Surrogate-model predictions

| compound | method | remark | result |
|---|---|---|---|
| film of copper(001) on diamond-type carbon(111) | estimated r2SCAN+rVV10 | this method failed its lab check | interface separation energy 1.56 J m⁻² |
| lead telluride (100) covered by platinum manganese (101) | estimated r2SCAN+rVV10 | this method failed a lab check: work of separation | work of separation per unit area 1.41 J m⁻² |
| titanium nitride (100) covered by La2BiO2(103) | estimated r2SCAN+rVV10 | - | work of separation per unit area 1.11 J m⁻² |
| gold(III) oxide (110) covered by iron(100) | estimated r2SCAN+rVV10 | this method failed a lab check: work of separation | work of separation per unit area 4.62 J m⁻² |
| P4/nmm SmSF(001) on I-42d ZnSnP2(100) | estimated r2SCAN+rVV10 | - | work of separation per unit area 0.57 J m⁻² |
| monoclinic gallium oxide (100) covered by osmium diphosphide (101) | estimated r2SCAN+rVV10 | - | work of separation per unit area 0.72 J m⁻² |
| Fm-3m ZrN(100) on Cmce KO(010) | estimated r2SCAN+rVV10 | this method failed a lab check: work of separation | work of separation per unit area 0.89 J m⁻² |
| Te2SO7(110) covered by LaRu2(111) | estimated r2SCAN+rVV10 | this method failed a lab check: work of separation | work of separation per unit area 2.34 J m⁻² |
| magnesium pyrovanadate (001) covered by trigonal praseodymium(III) oxide (0001) | estimated r2SCAN+rVV10 | - | work of separation per unit area 1.4 J m⁻² |
| potassium bromide (110) covered by titanium diantimonide (101) | estimated r2SCAN+rVV10 | this method failed a lab check: work of separation | work of separation per unit area 0.52 J m⁻² |
| Fe3Al2Si4(001) covered by dysprosium dihydride (111) | estimated r2SCAN+rVV10 | - | work of separation per unit area 2.45 J m⁻² |
| P43212 Y2Ge2O7(001) on F-43m InSb(110) | estimated r2SCAN+rVV10 | - | work of separation per unit area 0.77 J m⁻² |
| Pnnm PtGe2(110) on Pm-3m TbHg(110) | estimated r2SCAN+rVV10 | - | work of separation per unit area 2.11 J m⁻² |
| scandium trialuminide (111) covered by Ti3Ge(110) | estimated r2SCAN+rVV10 | - | work of separation per unit area 2.79 J m⁻² |
| Pt2Si3(0001) covered by Ti2AlN(0001) | estimated r2SCAN+rVV10 | - | work of separation per unit area 4.28 J m⁻² |
| film of palladium(111) on B-terminated niobium diboride (0001) | estimated r2SCAN+rVV10 | this method has passed no lab check, and failed one on pairs that react | interface separation energy 4.22 J m⁻² |